Surrogate-model predictions

Q: What does ML-predicted r2SCAN+rVV10 give for the quartz-structured GeO2(0001)/Pd(001) interface (remark: this method failed a lab check: a work of adhesion's change between two substrates)?
A: The work of separation is 0.55 J/m².

Q: What does ML-predicted r2SCAN+rVV10 give for tetragonal CoPt(001) grown on orthorhombic RuSb2(101) (remark: this method failed a lab check: work of separation)?
A: The work of separation is 2.78 J/m².

Q: What does ML-predicted r2SCAN+rVV10 give for tetragonal MnAl(001) grown on kesterite Cu2ZnSnS4(100) (remark: this method failed a lab check: work of separation)?
A: The work of separation is 2.23 J/m².

Task: estimate the ML-predicted r2SCAN+rVV10 result for cubic SrTiO3(100) grown on orthorhombic Zn2SnO4(001) [spinel (100)].
Answer: work of separation 1.52 J/m²